Crystal  Symmetry  Case  Method  Remark  Result
PbTi(PO4)2  C2/c  -  ML-PBE0  -  high-frequency dielectric constant 3.54
Si₃As₂S₃  P1̄  arsenic vacancy (v_As) diffusion, ion charge: 1, path: the easiest  ML-r²SCAN+rVV10 on a learned potential's paths  -  migration energy ΔE_m 1.00 eV
BL V₂CS₂  -  -  ML-r²SCAN+rVV10  this method failed a lab check  work of adhesion 0.401 J m-2
SrZnF₄  Cmc2₁  fluorine-site sulfur  ML-HSE  further charges may be stable  (0/−) defect level above the top of the valence band 2.99 eV
a-Ta₂₄Ca₃.₃Nb₂.₇O₇₀  -  -  ML-r²SCAN+rVV10  a learned potential made the glass  Young's modulus E 87 GPa
Sc₅SiS₄  I4/m  -  ML-GGA-PBEsol  -  room-temperature resistivity 18.9 μΩ-cm
CsPdPaS₃  Cmcm  -  ML-r²SCAN  -  heat of formation -1.58 eV/atom
WO₂F₂ (tungsten dioxydifluoride)  Cmcm  -  ML-r²SCAN and r²SCAN+rVV10  -  total (electronic + ionic) dielectric constant 9.7